1. amorphous Sb3S41Se56: ML-r2SCAN with HSE06's shift (remark: a learned potential made the glass; this method failed a lab check) estimated Tauc gap 1.70 eV
2. Nb5P3N in P63/mcm, (11-20) surface: ML-r²SCAN surface energy 1.83 J/m²
3. GdIn18FeNiIr4 in C2/m, Fe and Ni on each other's sites, charge: 0: ML-r²SCAN energy to exchange two nearby atoms 0.25 eV
4. HfP2Se6 in Fdd2: ML-r2SCAN and r2SCAN+rVV10 static dielectric constant 7.9
5. ZrSn₂S₄ in Pbam: ML-r2SCAN+rVV10 hole mass 0.65 m_e
6. Ti₂WO₄(PO₄)₂ in Pbcn, W_Ti: ML-r2SCAN with HSE06 band edges (remark: further charges may be stable) transition level above valence band (0/-1) 4.03 eV
7. HgCdS (Hg fraction 0.4375)/In₀.₄₃₇₅Al₀.₅₆₂₅As₀.₆₂₅P₀.₃₇₅ heterojunction on Al₀.₀₆₂₅Ga₀.₉₃₇₅Sb(001): ML-HSE06+SOC (remark: this method failed a lab check) electron barrier from the first layer into the second 0.95 eV
8. Ta₄Ni₈GeO₂₀ in Pbcn: ML-r2SCAN+U (remark: without LO-TO splitting) highest zone-center phonon frequency 849 cm⁻¹
9. CoRhBi in P4/nmm: ML-r²SCAN resistivity at 300 K 31.4 μΩ cm
10. amorphous Si19Ga11S70: ML-r2SCAN+D3 (remark: a learned potential made the glass) estimated gap without tail states 2.42 eV
11. film of CuPd(110) on BiOCl(001): ML-r2SCAN+rVV10 with HSE06 band edges electron barrier 0.02 eV
12. interface between Si₀.₉Nb₀.₁O₂.₀₅ and InGaSb₂: ML-r2SCAN with hybrid band edges (remark: a learned potential made the glass; this method failed a lab check) electron barrier 3.49 eV
13. In0.25Al0.75N/Al0.5Ga0.5N on GaN(0001): ML-HSE06+SOC (remark: this method failed a lab check) hole barrier from the first layer into the second 0.14 eV
14. Ac5H11NaO8S in P21: ML-HSE06 estimated band gap 3.92 eV
15. MgMn₃CrO₈ in Cm: ML-r2SCAN+U estimated band gap 0.88 eV
16. dichromium triselenide (Cr₂Se₃) in R3̄m, As_Se: ML-HSE06 (remark: further charges may be stable) transition level above valence band (+1/0) 0.03 eV
17. RbAl₂Si₂Te₂S in I4/mcm: ML-r²SCAN shear modulus 16.2 GPa
18. NaTaS₂ in P6̄m2, Ga_S: an ML model of the study of a defect (r2SCAN, against HSE06's band edges, with one trapped carrier's self-interaction removed) (remark: further charges may be stable) defect's formation energy in mid-gap, under the growth that favours it 1.79 eV
19. BaSi₇P₁₀ in P1, Fe_P, Δμ at the growth limit of lowest defect ΔH_f: ML-r2SCAN with HSE06 band edges (remark: further charges may be stable) formation energy with Fermi level in mid gap 2.25 eV
20. SrY₂ZrO₆ in P2₁/c: ML-HSE06 electronic permittivity 3.75
21. Pt(100)/single-layer MoSe₂: ML-r2SCAN+rVV10 with HSE06 band edges (remark: this method failed a lab check) electron barrier 0.99 eV
22. BaCaGaF₇(110) slab in P2₁/c: ML-r2SCAN+U ionization potential 8.46 eV
23. amorphous SiO₂/HfO₂ stack with an oxide layer whose cations are 75% gadolinium and 25% yttrium: ML-r²SCAN (remark: a learned potential made the glass; this method failed a lab check; the HfO2 is largely crystalline) threshold shift -0.439 V
24. Sc impurity in W at T = 800 K: ML-r²SCAN free energy of segregation to grain boundaries -0.70 eV
25. Ni(001) on Mg2SiO4(100) (olivine structure): ML-r2SCAN+rVV10 with HSE06 band edges electron barrier 3.33 eV
26. Cr₃Fe in Pm3̄n: ML-r²SCAN (remark: without LO-TO splitting) highest zone-center phonon frequency 322 cm⁻¹
27. LaAuBi3 in I-4m2: ML-r²SCAN estimated band gap 0.00 eV
28. NaSbO₃/KTaO₃ heterojunction on BiAl₀.₇₅Ga₀.₂₅O₃(001): an ML model of a dielectric-dependent hybrid+SOC (remark: this method failed a lab check) electron barrier from the first layer into the second 0.64 eV
29. Sr₂CrMoO₆ in P2₁/c: ML-r2SCAN+U and HSE06 static dielectric constant 23.2
30. CdZnSb₄ in P2₁/c, V_Zn⁰, at the Zn-rich extreme: ML-r2SCAN+rVV10 formation energy 1.42 eV
31. Zn₂Sn₃Ta₂O₁₃ in P1̄, V_O⁰, at the O-rich extreme: ML-r²SCAN formation energy 4.23 eV
32. Nb₂Pd₃S₈ in Pbam, V_Nb: ML-r2SCAN with HSE06 band edges (remark: further charges may be stable) transition level above valence band (0/-1) 0.82 eV